Estimated by a model fitted to DFT

Task: estimate the ML-estimated r2SCAN+rVV10 result for the Ni(110)/CoCr2O4(110) interface (remark: this method failed a lab check: work of separation).
Answer: ideal work of separation 1.65 J m-2

Q: What does ML-estimated r2SCAN+rVV10 give for the Co2MnGe(111)/Nb(110) interface?
A: The ideal work of separation is 4.8 J m-2.

Q: What does ML-estimated r2SCAN+rVV10 give for Fm-3m Cu(111) on P4/mmm MnIr(112)?
A: The ideal work of separation is 3.36 J m-2.

Q: What does ML-estimated r2SCAN+rVV10 give for Fm-3m Pt(110) on P63/mmc Os(0001)?
A: The ideal work of separation is 4.61 J m-2.

Task: estimate the ML-estimated r2SCAN+rVV10 result for the YPt3(100)/ZrSiS(001) interface.
Answer: ideal work of separation 1.78 J m-2

Q: What does ML-estimated r2SCAN+rVV10 give for the WSe2(0001)/K2HgO2(001) interface?
A: The ideal work of separation is 0.26 J m-2.

Q: What does ML-estimated r2SCAN+rVV10 give for the Li(110)/tetragonal MoO2(100) interface?
A: The ideal work of separation is 2.35 J m-2.

Task: estimate the ML-estimated r2SCAN+rVV10 result for the Pd2Ge(11-21)/BaNiO3(10-10) interface (remark: this method failed a lab check: work of separation).
Answer: ideal work of separation 1.17 J m-2

Q: What does ML-estimated r2SCAN+rVV10 give for P63mc CdSe(10-10) on Ibam Ba2ZnAs2(010)?
A: The ideal work of separation is 0.81 J m-2.

Q: What does ML-estimated r2SCAN+rVV10 give for Pnma NiSi(111) on Cmcm Hf3AlN(001)?
A: The ideal work of separation is 4.67 J m-2.

Q: What does ML-estimated r2SCAN+rVV10 give for La(001) on GaN(10−10) (wurtzite structure) (remark: this method failed its lab check)?
A: The ideal work of separation is 2.42 J m-2.

Q: What does ML-estimated r2SCAN+rVV10 give for the Cu3VS4(110)/Ga2AsP(100) [zincblende (110)] interface?
A: The ideal work of separation is 0.96 J m-2.

Q: What does ML-estimated r2SCAN+rVV10 give for the V2MoO8(010)/Rb2CaH4(001) interface?
A: The ideal work of separation is 0.48 J m-2.

Q: What does ML-estimated r2SCAN+rVV10 give for the Bi2Ir2O7(100)/cubic GaN(100) interface (remark: this method failed a lab check: work of separation)?
A: The ideal work of separation is 2.38 J m-2.

Q: What does ML-estimated r2SCAN+rVV10 give for Fd-3m LaNi2(111) on F-43m GaSb(111)A (remark: this method failed a lab check: work of separation)?
A: The ideal work of separation is 2.43 J m-2.

Q: What does ML-estimated r2SCAN+rVV10 give for the B6As(0001)/cubic HfO2(111) interface?
A: The ideal work of separation is 2.23 J m-2.